Machine-learning estimates, not calculations

{"compound": "anatase TiO2", "space_group": "I41/amd", "system": "C–Sn defect pair (C_i–Sn_Ti)", "method": "estimated hybrid DFT (HSE06)", "complex binding energy (Sn_Ti^0 + C_i^-1 ⇌ (Sn_Ti–C_i)^-1, positive means attraction) [eV]": 0.13}
{"compound": "monoclinic HfO2", "space_group": "P21/c", "system": "Nb–In defect pair (Nb_Hf–In_Hf)", "method": "ML-estimated hybrid DFT (HSE06)", "remark": "shallow levels aren't counted", "donor level (+1/0) above Ev [eV]": 0.35}
{"compound": "monoclinic indium gallium zinc oxide (InGaZnO4)", "space_group": "P2/m", "system": "Fe–Al defect pair (Fe_Ga–Al_Ga), ordered mixed crystal", "method": "ML-hybrid DFT (HSE06)", "complex binding energy (Al_Ga^0 + Fe_Ga^-1 ⇌ (Al_Ga–Fe_Ga)^-1, positive means attraction) [eV]": 0.05}
{"compound": "diamond cubic Si", "space_group": "Fd-3m", "system": "Na–Cl defect pair (Na_i–Cl_i)", "method": "ML-estimated hybrid DFT (HSE06)", "remark": "shallow levels aren't counted", "donor level (+1/0) above Ev [eV]": 0.86}
{"compound": "cubic diamond (C)", "system": "Pt–Be defect pair (Pt_C–Be_C)", "method": "ML-estimated hybrid DFT (HSE06)", "complex binding energy (Be_C^0 + Pt_C^+1 ⇌ (Be_C–Pt_C)^+1, positive means attraction) [eV]": 6.01}
{"compound": "4H-SiC", "system": "W_i migration, q=+1", "method": "estimated hybrid DFT (HSE06)", "migration barrier [eV]": 2.63}
{"compound": "diamond-cubic Ge", "system": "Fe–Ag defect pair (Fe_i–Ag_Ge)", "method": "surrogate hybrid DFT (HSE06)", "remark": "shallow levels aren't counted", "acceptor level (0/−1) above Ev [eV]": 0.44}
{"compound": "rutile GeO2", "space_group": "P42/mnm", "system": "Be–Na defect pair (Be_i–Na_Ge)", "method": "ML-hybrid DFT (HSE06)", "remark": "shallow levels aren't counted", "donor level (+1/0) above Ev [eV]": 0.51}
{"compound": "wurtzite AlN", "space_group": "P63mc", "system": "Cr–Cr defect pair (Cr_i–Cr_i)", "method": "ML-predicted hybrid DFT (HSE06)", "complex binding energy (Cr_i^-1 + Cr_i^0 ⇌ (Cr_i–Cr_i)^-1, positive means attraction) [eV]": 1.3}
{"compound": "zincblende ZnTe", "system": "interstitial vanadium diffusion, q=+1", "method": "estimated DFT (r2SCAN)", "migration barrier [eV]": 0.9}
{"compound": "monoclinic hafnium zirconium oxide (HfZrO4)", "space_group": "Pc", "system": "vacancy–Zr defect pair (v_Zr–Zr_O), ordered mixed crystal", "method": "ML-hybrid DFT (HSE06)", "complex binding energy (Fermi level at the host's own trapped hole's level, positive means attraction) [eV]": 4.12}
{"compound": "ZrO2", "space_group": "P21/c", "system": "Al migration by the interstitial mechanism, monoclinic, charge -1", "method": "surrogate hybrid DFT (HSE06)", "migration barrier [eV]": 2.18}
{"compound": "α-quartz SiO2", "space_group": "P3221", "system": "interstitial H next to interstitial K", "method": "ML-hybrid DFT (HSE06)", "remark": "shallow levels aren't counted", "transition level (+2/0) above Ev [eV]": 3.71}
{"compound": "beta-Si3N4", "system": "vacancy–Nb defect pair (v_Si–Nb_Si)", "method": "surrogate hybrid DFT (HSE06)", "complex binding energy (Fermi level at the conduction band minimum, positive means attraction) [eV]": -0.31}
{"compound": "zincblende GaSb", "system": "v_Ga-mediated Re_Ga diffusion, q=+2", "method": "ML-estimated hybrid DFT (HSE06)", "migration barrier [eV]": 2.06}
{"compound": "sinoite (Si2N2O)", "system": "O–Ga defect pair (O_N–Ga_O)", "method": "estimated hybrid DFT (HSE06)", "complex binding energy (Ga_O^+2 + O_N^+1 ⇌ (Ga_O–O_N)^+3, positive means attraction) [eV]": -0.72}
{"compound": "c-BN", "system": "Hf–C defect pair (Hf_B–C_B)", "method": "surrogate hybrid DFT (HSE06)", "remark": "shallow levels aren't counted", "acceptor level (0/−1) above Ev [eV]": 5.28}
{"compound": "zinc-blende ZnSe", "space_group": "F-43m", "system": "interstitial C next to interstitial Cu", "method": "estimated hybrid DFT (HSE06)", "remark": "shallow levels aren't counted", "acceptor level (0/−1) below Ec [eV]": 0.21}
{"compound": "cubic In2O3", "system": "vacancy–vacancy defect pair (v_In–v_In)", "method": "surrogate hybrid DFT (HSE06)", "complex binding energy (v_In^-3 + v_In^0 ⇌ (v_In–v_In)^-3, positive means attraction) [eV]": 1.02}
{"compound": "C-type Y2O3", "system": "O–Na defect pair (O_i–Na_i)", "method": "estimated hybrid DFT (HSE06)", "remark": "shallow levels aren't counted", "transition level (+1/−1) above Ev [eV]": 1.73}
{"compound": "zincblende InP", "system": "Hf–Ga defect pair (Hf_In–Ga_P)", "method": "ML-predicted hybrid DFT (HSE06)", "complex binding energy (neutral defects, positive means attraction) [eV]": 1.14}
{"compound": "rhombohedral LaAlO3", "space_group": "R-3c", "system": "In on La's site next to N on O's site", "method": "surrogate hybrid DFT (HSE06)", "complex binding energy (In_La^0 + N_O^-1 ⇌ (In_La–N_O)^-1, positive means attraction) [eV]": 0.23}
{"compound": "β-Ga2O3", "system": "Nb–Ca defect pair (Nb_Ga–Ca_Ga)", "method": "ML-estimated hybrid DFT (HSE06)", "complex binding energy (Ca_Ga^-1 + Nb_Ga^+1 ⇌ (Ca_Ga–Nb_Ga)^0, positive means attraction) [eV]": 0.54}
{"compound": "wurtzite ZnO", "system": "v_Zn-mediated Sr_Zn diffusion, q=-2", "method": "ML-predicted hybrid DFT (HSE06)", "migration barrier [eV]": 1.64}
{"compound": "theta-Al2O3", "space_group": "C2/m", "system": "Hf on Al's site next to interstitial K", "method": "estimated hybrid DFT (HSE06)", "remark": "shallow levels aren't counted", "acceptor level (0/−1) above Ev [eV]": 6.56}
{"compound": "YOF", "space_group": "R-3m", "system": "Se migration by the interstitial mechanism, rhombohedral, charge -2", "method": "ML-estimated DFT (r2SCAN)", "migration barrier [eV]": 1.64}
{"compound": "2H-MoS2", "system": "Mg–C defect pair (Mg_Mo–C_S)", "method": "estimated hybrid DFT (HSE06)", "remark": "shallow levels aren't counted", "acceptor level (0/−1) above Ev [eV]": 0.67}
{"compound": "wurtzite GaN", "space_group": "P63mc", "system": "As on N's site next to interstitial Cl", "method": "ML-estimated hybrid DFT (HSE06)", "remark": "shallow levels aren't counted", "donor level (+1/0) above Ev [eV]": 2.44}
{"compound": "periclase (MgO)", "system": "Sr–As defect pair (Sr_Mg–As_O)", "method": "estimated hybrid DFT (HSE06)", "remark": "shallow levels aren't counted", "transition level (+4/+3) above Ev [eV]": 0.4}
{"compound": "tetragonal TiSrO3", "system": "In_i migration, q=+1", "method": "ML-DFT (r2SCAN)", "migration barrier [eV]": 0.99}
{"compound": "alpha-SnO", "space_group": "P4/nmm", "system": "Cu on Sn's site next to Sn on O's site", "method": "ML-estimated hybrid DFT (HSE06)", "remark": "shallow levels aren't counted", "transition level (+5/+3) below Ec [eV]": 0.58}
{"compound": "bromellite (BeO)", "system": "C–B defect pair (C_O–B_Be)", "method": "surrogate hybrid DFT (HSE06)", "complex binding energy (neutral defects, positive means attraction) [eV]": 6.41}